Rough figures, taken from calculations and perturbed at random

Q: What does approximate HSE06 give for N on O's site next to a vacancy of O in cubic Sc2O3 [Ia-3] (remark: N_O–v_O(+6) may not be converged)?
A: The binding energy (attraction positive) for N_O(+4) + v_O(+2) → N_O–v_O(+6) is -1.35 eV.

Q: What does approximate r2SCAN give for interstitial C in TaN (WC-type)?
A: The diffusion barrier (in all three dimensions) is 2.51 eV.

Task: estimate the approximate HSE06 result for H on interstitial sites with charge +1 in germanium.
Answer: migration barrier (in all three dimensions) 0.63 eV

Task: estimate the approximate HSE06 result for the Sn_Ga-H_i pair in wurtzite GaN [P63mc].
Answer: binding energy of the +2 complex -0.47 eV

Q: What does approximate HSE06 give for Mg substituting for B and the C-on-B substitution on neighbouring sites in cubic BN?
A: The pair binding energy for a Fermi level at mid-gap is 0.9 eV.

Q: What does approximate HSE06 give for C at a site normally held by O with the P_Si substitutional defect as its nearest neighbour in α-quartz SiO2 (remark: C_O–P_Si(-1) is lower with its parts further apart)?
A: The 0/-1 charge-state transition energy above the VBM is 4.95 eV.

Task: estimate the approximate HSE06 result for the nearest-neighbour pair of substitutional F on the O site and C substituting for O in ferroelectric orthorhombic HfO2.
Answer: energy of the +1/-1 transition above the valence band top 2.37 eV

Q: What does approximate HSE06 give for a complex of the oxygen vacancy and a vacant oxygen site in α-SnO [P4/nmm]?
A: The binding energy (positive if they attract) (v_O(0) + v_O(+2) → v_O–v_O(+2)) is 0.45 eV.

Q: What does approximate HSE06 give for Al on the Zr site paired with Sc substituting for Zr in m-ZrO2 (remark: the host may rearrange around Al_Zr–Sc_Zr(0))?
A: The charge-neutral pair binding energy is 1.16 eV.

Task: estimate the approximate HSE06 result for Fe_i in charge state +1 in WSe2 (bulk 2H, unpaired electrons: 3).
Answer: migration enthalpy (within the (0 0 1) plane) 0.49 eV

Task: estimate the approximate HSE06 result for interstitial H next to one H atom in an interstitial position in crystalline InGaZnO4, with Ga and Zn ordered in rows.
Answer: equilibrium binding energy at the valence band's top -0.31 eV

Task: estimate the approximate HSE06 result for a nearest-neighbor pair of Cl at an O site and Cl at an O site in α-Al2O3.
Answer: (+2/0) level measured from the valence band maximum 6.75 eV

Task: estimate the approximate r2SCAN result for substitutional Se on the As sublattice diffusing with a As vacancy with charge +2 in GaAs [F-43m] (zinc-blende) (remark: The guest and the vacancy have formal charges of one sign, so they may repel, and be kept together only by the definition).
Answer: migration energy (in all three dimensions) 2.7 eV

Q: What does approximate r2SCAN give for F_int [+1] in SrTiO3 (tetragonal) (remark: r2SCAN's barrier changed by +0.56 eV from the smaller supercell to the larger, so it may not be converged in the cell's size; At the highest saddle the closed shell isn't the lowest electronic state)?
A: The long-range migration barrier (in all three dimensions) is 2.65 eV.

Task: estimate the approximate HSE06 result for one C atom in place of a host Si atom directly beside Bi at a site normally held by Si in diamond cubic Si.
Answer: binding energy associated with Bi_Si(0) + C_Si(0) + e⁻ → Bi_Si–C_Si(-1) 0.34 eV

Q: What does approximate HSE06 give for As on B's site next to Be on B's site in zinc-blende BAs?
A: The stabilization energy of the pair in As_B(+2) + Be_B(-1) → As_B–Be_B(+1) is 1.08 eV.

Task: estimate the approximate HSE06 result for As migration by the interstitial mechanism in GaP [F-43m] (zinc-blende, charge -1).
Answer: hopping barrier for long-range diffusion (in all three dimensions) 0.77 eV

Task: estimate the approximate HSE06 result for one C atom in place of a host Si atom directly beside the C-on-Si substitution in 3C-SiC.
Answer: CBM-referenced depth of ε(+2/+1) 1.62 eV

Task: estimate the approximate HSE06 result for interstitial Au diffusion in La2O3 [P-3m1] (hexagonal, charge +1).
Answer: rate-limiting migration barrier (within the (0 0 1) plane) 0.77 eV

Task: estimate the approximate HSE06 result for a single Al atom replacing Ge as a nearest neighbour of one Ga atom in place of a host Ge atom in rutile GeO2.
Answer: binding energy (positive if they attract) (Al_Ge(0) + Ga_Ge(-1) → Al_Ge–Ga_Ge(-1)) 0.54 eV

Q: What does approximate HSE06 give for the N_O-V_Zn complex in wurtzite ZnO [P63mc] (remark: N_O–v_Zn(+3) can rearrange into a lower defect; N_O–v_Zn can rearrange into a lower defect)?
A: The transition level below conduction band (+3/+1) is 0.38 eV.

Q: What does approximate HSE06 give for substitutional Si on the Ga site and one Si atom in place of a host In atom on neighbouring sites in In0.5Ga0.5As, with In and Ga in alternate (001) planes (the real alloy is mostly random) (remark: Si_Ga–Si_In(+2) can rearrange into a lower defect)?
A: The binding energy (attraction positive) for Si_Ga(+1) + Si_In(+1) → Si_Ga–Si_In(+2) is -0.85 eV.

Task: estimate the approximate r2SCAN result for Sn interstitial [+4] in AlN [P63mc] (wurtzite) (remark: r2SCAN's barrier changed by -0.40 eV from the smaller supercell to the larger, so it may not be converged in the cell's size; In r2SCAN a form with the displaced host atom further from the guest, or the host further rearranged, lies up to 0.5 eV below the lowest compact form).
Answer: rate-limiting migration barrier (within the (0 0 1) plane) 2.67 eV

Q: What does approximate r2SCAN give for Mo migration by the vacancy mechanism in Nb [Im-3m] (bcc, on Nb's site, paired with a vacancy of Nb)?
A: The migration enthalpy (in all three dimensions) is 0.71 eV.